Y2C(10-14)/YTaO4(001) Schottky contact / ML-r²SCAN+rVV10 with HSE06 band edges (remark: this method failed a lab check) / n-type barrier height 0.80 eV
Ga(111)/BeO2H2(101) Schottky contact / ML-r²SCAN+rVV10 with HSE06 band edges (remark: this method failed a lab check) / n-type barrier height 2.41 eV
P63/mmc C(0001) on Pnma CaSc2O4(001) / ML-r²SCAN+rVV10 with HSE06 band edges (remark: this method failed a lab check) / n-type barrier height 3.10 eV
Ni(111)/BeTe(100) Schottky contact / ML-r²SCAN+rVV10 with HSE06 band edges (remark: this method failed a lab check) / n-type barrier height 1.86 eV
LaMg2(111)/CaS(100) Schottky contact / ML-r²SCAN+rVV10 with HSE06 band edges (remark: this method failed a lab check) / n-type barrier height 0.33 eV
TaAs2(10-1)/MgTe(10-10) Schottky contact / ML-r²SCAN+rVV10 with HSE06 band edges (remark: this method failed a lab check) / n-type barrier height 2.07 eV
NbP(001)/Ca3WO6(010) Schottky contact / ML-r²SCAN+rVV10 with HSE06 band edges (remark: this method failed a lab check) / n-type barrier height 0.44 eV
Cu(111)/ZnSe2(100) Schottky contact / ML-r²SCAN+rVV10 with HSE06 band edges (remark: this method failed a lab check) / n-type barrier height 1.28 eV